Estimates, from a fitted model

Students should remember that NbTeF₉ has an ML-estimated formation enthalpy of -2.56 eV/atom.
Students should remember that Br₃MgNa has an ML-estimated formation enthalpy of -1.85 eV/atom.
Students should remember that dicesium selenide (Cs₂Se) has an ML-estimated formation enthalpy of -1.29 eV/atom.
Students should remember that Ba₆In₃Si₁₂Ge₁₀ has an ML-estimated formation enthalpy of -0.35 eV/atom.
Students should remember that Ce₂P₂O₉ has an ML-estimated formation enthalpy of -3.23 eV/atom.
Students should remember that Pr₂B₁₇ has an ML-estimated formation enthalpy of -0.39 eV/atom.
Students should remember that PdW₈ has an ML-estimated formation enthalpy of 0.15 eV/atom.
Students should remember that BaCa2C3N3 has an ML-estimated formation enthalpy of -0.53 eV/atom.